| Formula | Method | Remark | ΔE$_{form}$ [eV/atom] |
|---|---|---|---|
| amorphous 89.5ZrO$_2$·10.5Al$_2$O$_3$ | ML-r²SCAN+rVV10 | a learned potential made the glass | -3.59 |